Surrogate-model predictions

{"formula": "cubic YB₆(111) on cubic InP(110)", "xc": "ML-predicted r2SCAN+rVV10", "remark": "this method failed a lab check: work of separation", "interface separation energy [J/m²]": 0.94}
{"formula": "cubic LuRh₂(111) on L12 VRh₃(111)", "xc": "ML-predicted r2SCAN+rVV10", "interface separation energy [J/m²]": 4.65}
{"formula": "anti-ThCr2Si2-type Gd₂BiO₂(001) on orthorhombic YGe₃(010)", "xc": "ML-predicted r2SCAN+rVV10", "interface separation energy [J/m²]": 2.64}
{"formula": "L12 NbRh₃(100) on C15 YRh₂(111)", "xc": "ML-predicted r2SCAN+rVV10", "interface separation energy [J/m²]": 4.03}
{"formula": "Pm-3m MgAu(100) on I-4 ZnGa2Te4(001)", "xc": "ML-predicted r2SCAN+rVV10", "remark": "this method failed a lab check: work of separation", "interface separation energy [J/m²]": 1.5}
{"formula": "fcc Cu(100) on rhombohedral RbSmSe₂(10-11)", "xc": "ML-predicted r2SCAN+rVV10", "remark": "this method failed a lab check: work of separation", "interface separation energy [J/m²]": 0.77}
{"formula": "Fm-3m ZrN(100) on P63/m PrBr3(11-20)", "xc": "ML-predicted r2SCAN+rVV10", "remark": "this method failed a lab check: work of separation", "interface separation energy [J/m²]": 0.58}
{"formula": "B2 HoRh(110) on trigonal Sc₂C(01-11)", "xc": "ML-predicted r2SCAN+rVV10", "interface separation energy [J/m²]": 2.36}